compound  theory  free energy change per solute atom on segregation from the bulk to grain boundaries [eV]
lithium in iridium at 650 K  ML-r2SCAN  -0.36
selenium in rhodium at 800 K  ML-r2SCAN  -1.08
titanium in iridium at 550 K  ML-r2SCAN  -0.21
potassium in rhodium at 550 K  ML-r2SCAN  -1.74
oxygen in tungsten at 600 K  ML-r2SCAN  -3.16
I in Ni at 500 K  ML-r2SCAN  -1.34
Ba in Ir at 800 K  ML-r2SCAN  -2.65
Ba in Cu at 700 K  ML-r2SCAN  -2.29